# Output of a DFT surrogate for known or invented materials (not first-principles results)

[ML-r2SCAN meta-GGA] TiS contact on CdSe (101̄0): interfacial energy = 0.30 J/m²
[ML-r2SCAN meta-GGA] Ti2AlC on 4H-SiC(0001): interfacial energy = -1.07 J/m²
[ML-r2SCAN meta-GGA] BePd contact on GaN (101̄0): interfacial energy = 1.04 J/m²
[ML-r2SCAN meta-GGA] PdGe contact on AlAs (001): interfacial energy = 0.85 J/m²
[ML-r2SCAN meta-GGA] LaCu₂ contact on Ga₂AsSb (001): interfacial energy = -1.27 J/m²
[ML-r2SCAN meta-GGA] NiGa contact on GaN (0001): interfacial energy = 1.42 J/m²
[ML-r2SCAN meta-GGA] TaPt2 on CdS(0001): interfacial energy = 1.18 J/m²
[ML-r2SCAN meta-GGA] Rh₂Sb contact on 6H-SiC (0001): interfacial energy = 0.79 J/m²